At the ML-r2SCAN level, V(Si)⁰ in BaPdSi₂ [Cmcm] (Si-rich) shows a defect formation energy of 0.9 eV.
At the ML-r2SCAN level, V(Cu)⁰ in Cu₃RuY₄ [P4/mmm] (Cu-rich) shows a defect formation energy of 0.7 eV.
At the ML-r2SCAN+rVV10 with HSE06 band edges level, rhombohedral MgTiO₃(011̄2) covered by orthorhombic BeAl₂O₄(101) shows a valence offset (film less substrate) of -0.1 eV.
According to ML-r2SCAN, Al₃Ti₂Zn [Cmmm] has a predicted band gap of 0.0 eV.
At the ML-r2SCAN+rVV10 level, Cu(111) on Si-ended RuSi(111) (caesium chloride structure) (remark: this method failed a lab check) shows a work of separation of 3.0 J/m².
At the ML-r2SCAN with HSE06 band edges level, ScNiSi on AlN(0001) (remark: this method failed a lab check) shows an electron barrier of 2.9 eV.
At the ML-HSE06 level, Au(O) in 6H-Ba₄O₉Ta₂ [P6₃/m] (remark: further charges may be stable) shows a transition level above valence band (+1/0) of 3.2 eV.
According to ML-r2SCAN, N in Mo at 400 K has a free energy of segregation to grain boundaries of -2.2 eV.